Neural-network predictions for possibly hypothetical materials (not simulated directly).

| formula | space group | method | rigidity modulus [GPa] |
|---|---|---|---|
| SrZn3Al2 | Cmmm | ML-DFT-LDA | 43.6 |